Note: every value here is a machine-learned estimate of the named method's result; none was calculated or measured. Some random noise has been added.

Evaluating the binding energy E_b for neutral defects (positive if bound) for the Nb-S pair (Nb_Ge–S_i) in zincblende SiGe (ordered mixed crystal) with surrogate HSE06 hybrid DFT gives 2.6 eV.
Property: binding energy (positive if they attract) (between neutral defects); system: a Ru interstitial defect next to a vacant Ge site (Ru_i–Va_Ge) in zincblende GeSi (ordered alloy phase); surrogate HSE06 hybrid DFT value: 3.62 eV.
Density functional theory with surrogate HSE06 hybrid DFT puts the sequential binding energy (energy with which the preformed neutral cluster holds one further neutral interstitial) for diamond cubic Si (Fd-3m) containing an interstitial Pt atom attached to a monovacancy with two As substituted in its first shell at 4.0 eV.
The surrogate HSE06 hybrid DFT prediction for the E_bind (neutral pair from neutral constituents, positive if bound) of a F substitutional next to a Ru interstitial in diamond cubic Si (Fd-3m) is 3.2 eV.
When a monovacancy with one Bi and two Si substituted in its first shell in diamond-cubic Ge (Fd-3m) (remark: all defects neutral) is treated with surrogate HSE06 hybrid DFT, the overall binding energy is about 1.9 eV.
The table lists the surrogate HSE06 hybrid DFT E_b (energy released on pairing) for neutral pair from neutral constituents for B on Ge's site next to Ba on Ge's site in diamond-cubic Ge (Fd-3m) as about 0.8 eV.
With the surrogate HSE06 hybrid DFT functional, the E$_b$ (neutral defects, isolated defects minus complex) for the Re-As pair (Re$_{\mathrm{Si}}$–As$_{\mathrm{Si}}$) in Si-I works out to 1.24 eV.
What does surrogate HSE06 hybrid DFT give for the binding energy E_b for neutral pair from neutral constituents (positive if bound) of silver at an interstitial site next to cadmium incorporated on the germanium sublattice (Ag_i–Cd_Ge) in zinc-blende Si0.5Ge0.5 (F-43m, ordered mixed crystal)? about 1.8 eV.
In the case of a Nb–As defect pair (Nbᵢ–As_Ge) in zinc blende Si₀.₅Ge₀.₅ (F-43m, atomically ordered alloy), the binding energy E_b for neutral defects (energy released on pairing) from surrogate HSE06 hybrid DFT is 0.41 eV.
